# Learned estimates of DFT results for materials that may not exist (not calculations)

Compound	Space group	System	Functional	DFT (RPBE) adsorption energy for C* [eV]
WRu2	Immm	(001) surface	ML-RPBE	1.28